# Approximate values from a learned model for known or invented materials (not simulated directly)

Calculations on LuTa7O19 (space group P-6c2) with ML-r²SCAN yield a hole mass of 6 m_e.